Approximate values from a learned model for materials that may not exist:

[ML-r2SCAN] ScB2 on a BP (001) substrate: interface energy E_int = 1.76 J m⁻²
[ML-HSE06] trigonal ZnSn2Sb2 (space group P3m1): predicted energy gap = 0.00 eV
[ML-r2SCAN with HSE06 band edges] Cs2Rh3S4 (space group Fmmm), S vacancy (remark: further charges may be stable): transition level ε(1+/0) measured from the VBM = 0.38 eV
[ML-r2SCAN] orthorhombic RuBeGe(110) surface (space group Cmmm): surface energy σ = 1.47 J m⁻²